Predictions of a model fitted to DFT (not first-principles results).

[ML-r2SCAN] Ru3MoAg6Mg7Y [No. 11]: bare plasma frequency ω_pl = 3.27 eV
[ML-r2SCAN] Ta7B2 [No. 47]: predicted E_g = 0.00 eV
[ML-HSE06 + spin-orbit coupling] Cd0.4375Mg0.5625S0.8125Te0.1875–In0.6875Al0.3125As0.625P0.375 heterointerface, coherently strained to (110)-oriented InP (remark: this method failed a lab check): CBM of In0.6875Al0.3125As0.625P0.375 relative to Cd0.4375Mg0.5625S0.8125Te0.1875 = -0.09 eV
[ML-r2SCAN] Ga2NiO4(001) surface [No. 62]: ionisation energy = 6.13 eV
[ML-r2SCAN] amorphous Fe–Mg–Cr (84 at.% Fe, 13 at.% Mg and 3 at.% Cr) (remark: a learned potential made the glass; the modulus is about 15% above a fully relaxed glass's): Young's modulus of elasticity = 119 GPa
[ML-r2SCAN] Sc4Mo2InSi4 [C2/m]: shear modulus = 74 GPa
[ML-r2SCAN+U] K2BaTa2O7 [I4/mmm]: conduction-band effective mass = 0.49 m0
[ML-r2SCAN] ZnK4F6 [No. 128]: predicted E_g = 5.54 eV